Formula; Space group; Method; ion-clamped dielectric constant
CaBe2Sb2; P-3m1; ML-HSE06; 10.5
CsLiSe; P4/nmm, tetragonal; ML-r2SCAN; 3.97
K₃Na₃Bi₂B₄O₁₂; P1̄, triclinic; ML-HSE06; 2.80
LiSc2TaO6; R3; ML-r2SCANh; 4.08